Estimates for ideal, clean interfaces

With ML-r²SCAN+rVV10, we obtain for LaZn(110) grown on cobalt disilicide (111) a work of separation of 2.77 J/m².
Calculations on Ti$_{6}$Ge$_{5}$(010) grown on lithium bromide (100) with ML-r²SCAN+rVV10 (remark: this method failed a lab check: work of separation) yield a work of separation of 0.52 J/m².